Approximate values from a learned model for known or invented materials (not first-principles results).

With ML-r²SCAN, we obtain for Cd3Al on amorphous ZrO2 (remark: a learned potential made the glass; this method failed a lab check) an effective work function of 3.7 eV.
With ML-r²SCAN, we obtain for Zr2AuZn (No. 123) a formation energy of -0.4 eV/atom.
Calculations on the ZnSe/InxGa1−xAs (x = 0.625) interface on a (001) ZnS0.5Se0.5 substrate with ML-HSE06+SOC (remark: this method failed a lab check) yield a hole barrier from the first layer into the second of -1.2 eV.
Calculations on Mn2Si (No. 71) with ML-r²SCAN yield a plasma frequency of 3.1 eV.
With ML-r²SCAN, we obtain for LiGaTi2O6 (No. 162) an electronic permittivity by r2SCAN of 5.0.
With ML-r2SCAN+rVV10, we obtain for Ca2Mg3AgBi4 (No. 115) a predicted band gap of 0.0 eV.
With ML-r²SCAN, we obtain for La2InAg4Sn3 (No. 115) a predicted band gap of 0.0 eV.
With ML-r2SCAN with HSE06 band edges, we obtain for the point defect Va_P in Ga3InP4 (No. 215) (in the growth regime where the defect forms most readily) (remark: further charges may be stable) a formation energy with Fermi level in mid gap of 2.6 eV.